Estimates from a network trained on simulations for known or invented materials (not first-principles results)

Q: What does ML-r²SCAN+U give for FeCr(VO4)2 in P21/m, #11?
A: The elastic tensor component C12 is 64 GPa.

Task: estimate the ML-r2SCAN result for FeCuSn in P4/nmm, #129.
Answer: elastic tensor component C12 83 GPa

Task: estimate the ML-r2SCAN result for Sc6TiMn in I4/mmm.
Answer: elastic tensor component C12 33 GPa

Task: estimate the ML-r2SCAN result for SrRhBN in P4/nmm.
Answer: elastic tensor component C12 120 GPa

Q: What does ML-r²SCAN+rVV10 give for NaBiS2 in Cmme, #67?
A: The elastic tensor component C12 is 21 GPa.

Q: What does ML-r2SCAN give for RbLiCN2 in C2/m, #12?
A: The elastic tensor component C12 is 24 GPa.

Task: estimate the ML-r2SCAN result for Zr21Co2B2P8 in P4/mmm, #123.
Answer: elastic tensor component C12 99 GPa

Q: What does ML-r2SCAN give for H2Br2N3ClF in Fdd2, #43?
A: The elastic tensor component C12 is 11 GPa.

Q: What does ML-r2SCAN give for RaGa2Sb2O7 in R32?
A: The elastic tensor component C12 is 62 GPa.

Q: What does ML-r2SCAN give for Nd3Hf2ZrTi6C12 in P2/m, #10?
A: The elastic tensor component C12 is 104 GPa.

Q: What does ML-r2SCAN give for SrY7MnGa8Ru7 in P-1, #2?
A: The elastic tensor component C12 is 69 GPa.

Task: estimate the ML-r2SCAN result for Sr2Si in Pnma, #62.
Answer: elastic tensor component C12 18 GPa